Surrogate-model predictions for known or invented materials

[ML-DFT-HSE06] Ag3AuS2 (space group R-3m): estimated band gap = 2.6 eV
[ML-r²SCAN+U] O₉Ti₂V₄ (space group P321, No. 150) (remark: without LO-TO splitting): top optical phonon = 668 cm-1